Estimated by a model fitted to DFT

Q: What does ML-estimated r2SCAN+rVV10 give for Pm-3m SrTiO3(100) on Cmce Ba2PdF6(100)?
A: The work of separation (WoS) is 1.5 J/m^2.

Q: What does ML-estimated r2SCAN+rVV10 give for I4/mcm Nb5Si3(100) on R-3 NiTiO3(10-11) (remark: this method failed a lab check: work of separation)?
A: The work of separation (WoS) is 2.73 J/m^2.

Q: What does ML-estimated r2SCAN+rVV10 give for Ti2InN (0001) deposited on NiGe (001)?
A: The work of separation (WoS) is 3.96 J/m^2.

Q: What does ML-estimated r2SCAN+rVV10 give for MnPt (101) deposited on NaBr (100) (remark: this method failed a lab check: work of separation)?
A: The work of separation (WoS) is 0.49 J/m^2.

Task: estimate the ML-estimated r2SCAN+rVV10 result for Mo3Ge (110) deposited on TbZn (100).
Answer: work of separation (WoS) 3.75 J/m^2

Q: What does ML-estimated r2SCAN+rVV10 give for Fddd TiSi2(111) on Cmcm YGe3(010)?
A: The work of separation (WoS) is 2.3 J/m^2.

Q: What does ML-estimated r2SCAN+rVV10 give for Cmcm HfTe5(010) on P213 PtAl(111)?
A: The work of separation (WoS) is 1.08 J/m^2.

Q: What does ML-estimated r2SCAN+rVV10 give for Ta4N5 (100) deposited on InGaSb2 (001) [zincblende (100)] (remark: this method failed a lab check: work of separation)?
A: The work of separation (WoS) is 1.6 J/m^2.

Q: What does ML-estimated r2SCAN+rVV10 give for ZrH2 (112) deposited on Si (100) (remark: this method failed a lab check: work of separation)?
A: The work of separation (WoS) is 2 J/m^2.

Task: estimate the ML-estimated r2SCAN+rVV10 result for Hf5Ge3 (0001) deposited on CoPt (100).
Answer: work of separation (WoS) 4.1 J/m^2

Q: What does ML-estimated r2SCAN+rVV10 give for TiS2 (0001) deposited on Nd2O2Se (0001)?
A: The work of separation (WoS) is 0.6 J/m^2.

Q: What does ML-estimated r2SCAN+rVV10 give for β-W (110) deposited on RuO2 (100)?
A: The work of separation (WoS) is 4.63 J/m^2.

Task: estimate the ML-estimated r2SCAN+rVV10 result for Fe3Si (100) deposited on PtSn (10-11).
Answer: work of separation (WoS) 3.63 J/m^2

Task: estimate the ML-estimated r2SCAN+rVV10 result for Ni3Sn4 (20-1) deposited on Tl (0001).
Answer: work of separation (WoS) 1.35 J/m^2

Task: estimate the ML-estimated r2SCAN+rVV10 result for TiB (001) deposited on NaRhO2 (10-14) (remark: this method failed a lab check: work of separation).
Answer: work of separation (WoS) 4.05 J/m^2

Q: What does ML-estimated r2SCAN+rVV10 give for Mo2N (001) deposited on Sc2C (0001)?
A: The work of separation (WoS) is 3.25 J/m^2.

Task: estimate the ML-estimated r2SCAN+rVV10 result for Cmcm NiB(010) on P4/mbm V3B2(100).
Answer: work of separation (WoS) 5.03 J/m^2

Task: estimate the ML-estimated r2SCAN+rVV10 result for Ta2C (10-10) deposited on In (101).
Answer: work of separation (WoS) 3 J/m^2

Task: estimate the ML-estimated r2SCAN+rVV10 result for I4/mcm Ta2Si(101) on P-62m SrAs(10-10) (remark: this method failed a lab check: work of separation).
Answer: work of separation (WoS) 2.05 J/m^2

Q: What does ML-estimated r2SCAN+rVV10 give for NiAl (110) deposited on SrCaSi (001) (remark: this method failed a lab check: work of separation)?
A: The work of separation (WoS) is 1.58 J/m^2.

Q: What does ML-estimated r2SCAN+rVV10 give for P63/mmc PtSn(10-10) on Cmcm LaRh(010)?
A: The work of separation (WoS) is 2.21 J/m^2.

Q: What does ML-estimated r2SCAN+rVV10 give for TiAl(101) on Ni2Si(210) (Co2Si structure) (remark: this method has passed no lab check, and failed one on pairs that react)?
A: The interfacial cleavage energy is 3.74 J/m^2.

Task: estimate the ML-estimated r2SCAN+rVV10 result for hexagonal Co (10-10) deposited on Co2Si (001).
Answer: work of separation (WoS) 3.89 J/m^2

Q: What does ML-estimated r2SCAN+rVV10 give for Pm-3m ThRh3(111) on R-3m Bi2Te2Se(0001) (remark: this method failed a lab check: work of separation)?
A: The work of separation (WoS) is 1.62 J/m^2.